compound & method & remark & result \\
\hline
Al$_{0.25}$Ga$_{0.75}$As$_{0.375}$Sb$_{0.625}$/Al$_{0.125}$Ga$_{0.875}$As$_{0.625}$Sb$_{0.375}$ heterostructure, pseudomorphic on GaP(001) & ML-HSE06 + spin-orbit coupling & this method failed a lab check & band offset VBM(Al$_{0.25}$Ga$_{0.75}$As$_{0.375}$Sb$_{0.625}$) − VBM(Al$_{0.125}$Ga$_{0.875}$As$_{0.625}$Sb$_{0.375}$) 0.22 eV \\
GaP$_{0.125}$Sb$_{0.875}$/In$_{0.0625}$Al$_{0.75}$Ga$_{0.1875}$As heterostructure, pseudomorphic on InAs$_{0.75}$P$_{0.25}$(110) & ML-HSE06 + spin-orbit coupling & this method failed a lab check & band offset VBM(GaP$_{0.125}$Sb$_{0.875}$) − VBM(In$_{0.0625}$Al$_{0.75}$Ga$_{0.1875}$As) 0.76 eV \\